formula & space group & method & reflectivity for light of wavelength 650 nm [%] \\
\hline
CaMg2Ga & Cmcm & ML-r²SCAN & 67 \\
ScRh6Sb4 & P-6m2 & ML-r²SCAN & 51 \\
Mg3Co4Pd4Pt3 & Cmcm & ML-r²SCAN & 64 \\
Nb$_2$Ni$_8$Rh$_2$TiZn$_3$ & P4/mmm, No. 123 & ML-r²SCAN & 62 \\
Ag$_3$Li$_2$ & I4/mmm, No. 139 & ML-r²SCAN & 90 \\
Ag$_5$In$_2$Sr & Immm, No. 71 & ML-r²SCAN & 80 \\
Ni$_7$Sb$_2$Te & I4/mmm, No. 139 & ML-r²SCAN & 59 \\
Au$_9$Pd$_7$SbSc$_2$ & R$\bar{3}$m, No. 166 & ML-r²SCAN & 57 \\
AlGaPt$_2$Zn$_4$ & P$\bar{6}$m2, No. 187 & ML-r²SCAN & 46 \\
Ba6Pd2Ag & P-31m & ML-r²SCAN & 57 \\
Ca$_3$Ni$_3$S$_2$Te & I4$_1$md, No. 109 & ML-r²SCAN & 39 \\
Al$_7$Au$_3$La & R$\bar{3}$c, No. 167 & ML-r²SCAN & 59 \\
Ca5ScMg6 & Immm & ML-r²SCAN & 60 \\
BaPdPtGa2 & I-4m2 & ML-r²SCAN & 65 \\
NiSb$_2$Se & Cmcm, No. 63 & ML-r²SCAN & 59 \\
Co$_2$Ni$_7$Sc$_3$ & R$\bar{3}$m, No. 166 & ML-r²SCAN & 64 \\
Al$_2$IrMn$_2$PtTi$_2$ & P$\bar{4}$m2, No. 115 & ML-r²SCAN & 52 \\
AuSbYb & P6$_3$mc, No. 186 & ML-r²SCAN & 42 \\
As$_2$CuMnSr & I$\bar{4}$m2, No. 119 & ML-r²SCAN & 28 \\
Pd$_3$PtSi$_4$ & Pm, No. 6 & ML-r²SCAN & 44 \\
La$_6$P$_2$Se$_3$Te & C2/m, No. 12 & ML-r2SCAN+rVV10 & 11 \\
GaNi$_9$W$_2$ & P4/mmm, No. 123 & ML-r²SCAN & 63 \\
Ca$_3$Pt$_2$Zn$_3$ & Cmcm, No. 63 & ML-r²SCAN & 59 \\
GaPd$_3$Ru$_4$Si$_2$ & P$\bar{4}$m2, No. 115 & ML-r²SCAN & 62 \\